Estimates, from a fitted model

Each compound, then its ML-estimated band gap [eV]
As0.9P0.1 is 0.59
Cd3In6MoSeS13 is 2.1
Ta2Te0.05Pt0.95S6 is 0.73
Si0.97S0.03 is 1.2
Ba2NiO2Br2 is 2.7
Ca2Eu5HO10 is 3.3
Ga0.79Sb1.21S0.06 is 0.67
Ba2BeS3 is 3.6
La4ScSbS9 [P41212, tetragonal] is 1.8
K6Rb8Ti3Bi6S22 is 1.5
Ag0.1Hg0.9I2 is 2.2
BaEr1.6Yb0.4Se4 is 1.9
Zn0.5Mg0.5Se [F-43m, cubic] is 3.3
KYZnSe3 is 2.5
ZnSe0.75S0.25 is 2.8
Sc0.47CdGa1.53Se4 is 2.3
Sn0.2Si0.8O2 is 6.0
Cs2GeSiO5 is 5.6
Eu0.044Zn1.056Ga1.8Ge0.1O4 is 4.5
TlSn2Cl5 is 3.7
Ce8In1.92Cr0.08S15 is 1.5
Rb2SnBr4.9I1.1 is 2.2
RbSnAsSe5 is 1.6
Rb2HfCu2Se5 is 1.5